{"compound": "Al2SeO2", "space_group": "Cc", "system": "(010) surface", "method": "ML-r²SCAN", "ionization energy [eV]": 6.34}
{"compound": "monolayer GaTe on VS2", "method": "ML-r²SCAN+rVV10 with HSE06 band edges", "remark": "this method failed a lab check", "E_c − E_F at the interface [eV]": 1.61}
{"compound": "monoclinic CaGeSiO5", "space_group": "C2/c, #15", "system": "substitutional N on the O site", "method": "ML-r²SCAN with HSE06 band edges", "remark": "further charges may be stable", "(0/-) defect level above the top of the valence band [eV]": 2.42}
{"compound": "amorphous Si69Ca23B8 oxynitride with 58% N", "method": "ML-r²SCAN+rVV10", "remark": "a learned potential made the glass", "modulus of elasticity [GPa]": 128}